Machine-learning estimates, not calculations

[ML-estimated r2SCAN] ZnO in P63mc, As_O + V_O complex [-1], wurtzite: long-range migration barrier = 2.84 eV
[surrogate r2SCAN] GaN in P63mc, Cu_int, q = +2, wurtzite: kinetic barrier to long-range diffusion = 0.89 eV
[surrogate r2SCAN] ZnTe in F-43m, P migration by the interstitial mechanism, zinc-blende, charge +1: migration energy = 0.55 eV
[estimated HSE06] bulk hexagonal BN, Li_B-Zr_B pair: binding energy of the pair in charge state -2 = 1.07 eV
[ML-estimated HSE06] hafnon (HfSiO4), first-neighbour pair formed by Zn occupying one Si site and B on the Hf sublattice: binding energy (positive if they attract) (Fermi level at the valence band's top) = 0.88 eV
[surrogate HSE06] diamond cubic Si in Fd-3m, nearest-neighbor pair of a Te_Si substitution and Pd in place of one Si atom: binding energy (positive if they attract) (Pd_Si(0) + Te_Si(+2) → Pd_Si–Te_Si(+2)) = 0.85 eV
[surrogate HSE06] zinc-blende GaAs, nearest-neighbor pair of substitutional Sn on the Ga sublattice and Nb at a Ga site (remark: shallow levels aren't counted): transition level above valence band (+3/+2) = 0.11 eV
[surrogate HSE06] cubic Y2O3 in Ia-3, complex of Ti replacing an Y atom and a H_i interstitial: fixed-charge binding energy for Ti_Y(-1) + H_i(-1) → Ti_Y–H_i(-2) = -0.21 eV
[estimated HSE06] A-La2O3, C-on-O substitution as a nearest neighbour of a single P atom replacing O (remark: shallow levels aren't counted): transition level above valence band (+1/-1) = 3.4 eV
[ML-HSE06] zinc-blende InP, nearest-neighbour pair of the F-on-P substitution and Mo at a site normally held by In: energy gain upon F_P(0) + Mo_In(0) → F_P–Mo_In(0) = 1.04 eV
[ML-estimated HSE06] α-Al2O3 in R-3c, Ni at an interstitial site in the first coordination shell of Si occupying one O site: charge-neutral pair binding energy = 2.41 eV
[estimated HSE06] β-Ga2O3, substitutional phosphorus on the oxygen sublattice paired with a Ti_Ga substitution: reaction energy gain for P_O(-1) + Ti_Ga(+1) → P_O–Ti_Ga(0) = 0.46 eV
[ML-predicted HSE06] In0.5Ga0.5As, with In and Ga in alternate (001) planes (the real alloy is mostly random), beryllium atom at an interstitial site beside an Al_Ga substitution: defect-pair binding energy for Al_Ga(0) + Be_i(+2) → Al_Ga–Be_i(+2) = -0.02 eV
[surrogate HSE06] SiGe, ordered as zinc blende (the real alloy is random), nearest-neighbour configuration of B at a site normally held by Ge and interstitial Fe: binding energy of the pair in charge state 0 = 0.52 eV
[ML-estimated HSE06] wurtzite AlN, nearest-neighbor pair of an extra, interstitial carbon atom and boron at an aluminum site: defect-pair binding energy for B_Al(0) + C_i(+2) → B_Al–C_i(+2) = 2.64 eV
[ML-HSE06] fluorite CaF2, 1NN complex of a vacancy left by a missing Ca atom with a single Y atom replacing Ca: charge-conserving binding energy for Y_Ca(+1) + v_Ca(0) → Y_Ca–v_Ca(+1) = 0.3 eV
[ML-HSE06] α-quartz SiO2, C on O's site next to interstitial Li: charge-conserving binding energy for C_O(0) + Li_i(+1) → C_O–Li_i(+1) = -0.04 eV
[ML-predicted HSE06] sinoite (Si2N2O), nearest-neighbour configuration of I at a site normally held by N and substitutional F on the O site (remark: shallow levels aren't counted): thermodynamic +3/+1 level above the valence band = 2.27 eV
[ML-estimated HSE06] bulk 2H-MoS2, Sn on the Mo sublattice paired with substitutional Hf on the Mo site at nearest-neighbour distance (remark: shallow levels aren't counted): energy of the -2/-3 transition above the valence band top = 1.18 eV
[ML-HSE06] anatase TiO2, complex of the Mn_Ti substitutional defect and a single O vacancy at nearest-neighbour separation (remark: shallow levels aren't counted): +2/+1 thermodynamic level below the CBM = 1.62 eV
[surrogate HSE06] fluorite CeO2, Cl atom occupying an O site next to interstitial N (remark: shallow levels aren't counted): ε(+3/+2) referenced to the valence band edge = 1.53 eV
[surrogate HSE06] zinc-blende ZnS, substitutional Lu on the Zn sublattice paired with a Si atom occupying a Zn site: binding energy (positive if they attract) (Lu_Zn(+1) + Si_Zn(0) → Lu_Zn–Si_Zn(+1)) = 0.51 eV
[estimated HSE06] crystalline InGaZnO4, with Ga and Zn ordered in rows, Fe_In-Zn_Ga complex: Fermi-level-dependent binding energy at the valence band's top = 0.2 eV
[ML-HSE06] 3C-SiC in F-43m, nearest-neighbor pair of Hf replacing a C atom and Bi at a C site (remark: shallow levels aren't counted): E(+2/+1) − E_VBM = 1.04 eV
[ML-HSE06 hybrid DFT] tetragonal strontium titanate in I4/mcm, No. 140, titanium interstitial complexed with vanadium in an interstitial position (remark: shallow levels aren't counted): triple donor level (+3/+2) below E_c = 0.29 eV
[ML-estimated HSE06] bixbyite Sc2O3, zinc replacing a scandium atom beside arsenic in place of one oxygen atom (remark: shallow levels aren't counted): energy of the -1/-2 transition above the valence band top = 3.16 eV
[surrogate HSE06] alpha-quartz GeO2, Te-on-O substitution immediately neighbouring Ta at a site normally held by Ge: stabilization energy of the pair in Ta_Ge(+1) + Te_O(0) → Ta_Ge–Te_O(+1) = 0.25 eV
[surrogate HSE06] monoclinic HfO2 in P21/c, complex of Y on the Hf sublattice and an extra N atom between lattice sites at nearest-neighbour separation (remark: shallow levels aren't counted): 0/-1 level, VBM-referenced = 2.82 eV
[ML-predicted HSE06] zinc-blende ZnSe, substitutional sodium on the zinc sublattice paired with interstitial iron (remark: shallow levels aren't counted): location of ε(+1/0) above the valence band edge = 0.91 eV
[surrogate HSE06] zircon (ZrSiO4), Zr monovacancy paired with the Si vacancy at nearest-neighbour distance: binding energy with pair and constituents neutral = 1.8 eV
[ML-HSE06] β-Si3N4, nearest-neighbour configuration of the Ti_Si substitutional defect and substitutional Te on the N site: neutral-state association energy = 2.68 eV
[ML-predicted r2SCAN] MgO in Fm-3m, Cr migration by the interstitial mechanism, rock-salt, charge +2: kinetic barrier to long-range diffusion = 0.94 eV